Calculated results with some random noise added

crystal  space group  system  method  remark  result
rutile SnO2  P42/mnm  Zn_Sn-Zn_Sn complex  approximate HSE06  the host may rearrange around Zn_Sn–Zn_Sn(0)  charge-neutral pair binding energy 2.21 eV
α-quartz SiO2  -  As on Si's site next to a vacancy of Si  approximate HSE06  As_Si–v_Si(-1) has rearranged away from the named sites; the host may rearrange around As_Si–v_Si(-1)  binding energy with the Fermi level at mid-gap 2.69 eV